Surrogate-model predictions

m-HfO2, pair made of an oxygen self-interstitial and a lanthanum-for-hafnium substitution (O_i–La_Hf) / ML-estimated HSE06 hybrid DFT / E_b for La_Hf⁻ + O_i⁺ -> (La_Hf–O_i)⁰ (positive if bound) 0.92 eV
4H-SiC (P6_3mc, #186), pair made of chromium at an interstitial site and an oxygen-for-carbon substitution (Cr_i–O_C) / ML-HSE06 hybrid DFT / E_b for O_C⁰ + Cr_i⁻ -> (O_C–Cr_i)⁻ (positive if bound) 1.71 eV
baddeleyite (ZrO2), pair made of a tin-for-zirconium substitution and a scandium-for-zirconium substitution (Sn_Zr–Sc_Zr) / surrogate HSE06 hybrid DFT / E_b for Sc_Zr⁻ + Sn_Zr²⁻ -> (Sc_Zr–Sn_Zr)³⁻ (positive if bound) -0.22 eV
GaN, pair made of nickel at an interstitial site and a rhenium-for-gallium substitution (Ni_i–Re_Ga) / ML-estimated HSE06 hybrid DFT / E_b for Re_Ga²⁺ + Ni_i⁺ -> (Re_Ga–Ni_i)³⁺ (positive if bound) -0.86 eV
θ-Al2O3, pair made of iron at an interstitial site and an aluminum monovacancy (Fe_i–V_Al) / ML-predicted HSE06 hybrid DFT / E_b for V_Al⁰ + Fe_i²⁺ -> (V_Al–Fe_i)²⁺ (positive if bound) 3.94 eV
β-Ga2O3, pair made of a molybdenum-for-gallium substitution and a calcium-for-gallium substitution (Mo_Ga–Ca_Ga) / estimated HSE06 hybrid DFT / E_b for neutral pair from neutral constituents (positive if bound) 2.9 eV
Si, pair made of chromium at an interstitial site and substitutional phosphorus (Cr_i–P_Si) / surrogate HSE06 hybrid DFT / E_b for Fermi energy at the valence band edge (positive if bound) -0.44 eV
BN (F-43m, #216), pair made of a silicon-for-boron substitution and a lithium-for-boron substitution (Si_B–Li_B) / surrogate HSE06 hybrid DFT / E_b for Li_B²⁻ + Si_B⁺ -> (Li_B–Si_B)⁻ (positive if bound) 1.49 eV